ML estimates

Calculations on Sc3Os2Ga (space group P4/mmm) with ML-DFT-r2SCAN yield a shear modulus of 67 GPa.
Calculations on SOF₂ (space group No. 4) with ML-DFT-r2SCAN yield a static dielectric constant of 4.14.
With ML-r2SCAN+rVV10, we obtain for C₂H₁₀Sc₂Ge₄N₂O₁₂ (space group No. 2) a mean electron effective mass of 0.65 m_e.
With ML-DFT-r2SCAN, we obtain for ScMgHf14O8Te8 (space group Pm) a formation energy of -1.81 eV/atom.
Calculations on the Se vacancy (V(Se)) in BaAg₂SiSe₄ (space group No. 23) with ML-DD-RSH-CAM (remark: further charges may be stable) yield a transition level above valence band (0/-1) of 1.17 eV.
Calculations on a cubic CdF₂(110)/monoclinic As₂Te₃(001) stack with ML-r2SCAN+rVV10 with HSE06 band edges yield a valence offset (film less substrate) of -3.92 eV.
With ML-r2SCAN+rVV10 with HSE06 band edges, we obtain for Zn(0001) on CeO2(110) (fluorite structure) an electron barrier of 0.91 eV.
Calculations on LaGaO3/BiInO3 on PbTiO3(001) with an ML model of a dielectric-dependent hybrid + spin-orbit coupling (remark: this method failed a lab check) yield a hole barrier from the first layer into the second of -0.92 eV.
With ML-DFT-r2SCAN, we obtain for V₂B₃ on top of InGaAs₂(001) an interface energy of 1.90 J/m².
With ML-DFT-r2SCAN, we obtain for Mo8P3NS3 (space group R-3m) a formation energy of -0.50 eV/atom.
With ML-DFT-r2SCAN, we obtain for a Mg₃BeTe₄(010) slab (space group No. 31) an ionization energy of 5.96 eV.
Calculations on ZnGeC (space group No. 38) with ML-DFT-r2SCAN yield a plasma frequency of 4.68 eV.